Wherever a method is named below, the value is a machine-learned estimate of what it would give, not a calculation or measurement. Some random noise has been added.

The ML-predicted HSE06 result for the complex binding energy for neutral pair from neutral constituents (positive = bound) of the C–Ta complex (C_i–Ta_i) in beta-Ga2O3 (C2/m, #12) is 1.9 eV.
With exchange and correlation described by ML-predicted r2SCAN+rVV10, the work of separation for a film of Sb (0001) on Si-terminated CoSi (111) with 7.5 atoms/nm² of fluorine at the interface (remark: this method has passed no lab check, and failed one on pairs that react) is 0.4 J/m2.
Estimated interfacial segregation energy for substitutional tellurium at the junction of RhSi and SiGe (110) (remark: an idealized interface) (ML-predicted r²SCAN): -1.56 eV.
ML-predicted r²SCAN puts the segregation energy (minimum dopant energy over interface sites minus its energy within the semiconductor) for phosphorus at a site normally held by Si at the junction of Ta2Co (relaxed from COD 1524529) and Si (001) (remark: an idealized interface) at -0.7 eV.
[ML-predicted HSE06] The association energy (energy released on pairing, with all species neutral) for the nearest-neighbour pair of an added chlorine atom on top of the layer and the Si_W substitutional defect in 1L-WSe2 is about 1.0 eV.
With ML-predicted r²SCAN, the interface segregation energy (referenced to the dopant inside the semiconductor, negative if the best interface site attracts it) for the Sr/SiGe (001) interface with interstitial vanadium (remark: an idealized interface) is about -1.71 eV.
